Surrogate-model predictions

{"compound": "Im-3m Li(110) on P31c Si3N4(10-10)", "method": "estimated r²SCAN+rVV10", "remark": "this method failed a lab check: work of separation", "W_sep [J/m²]": 2.7}
{"compound": "P42/mnm Ti2N(210) on P63/mmc YCuO2(11-20)", "method": "estimated r²SCAN+rVV10", "remark": "this method failed a lab check: work of separation", "W_sep [J/m²]": 2.2}
{"compound": "trigonal TiSe2(0001)/MAX-phase Ti2GaN(10-10) interface", "method": "estimated r²SCAN+rVV10", "W_sep [J/m²]": 1}
{"compound": "cubic YP(100)/orthorhombic V3B4(001) interface", "method": "estimated r²SCAN+rVV10", "W_sep [J/m²]": 2.4}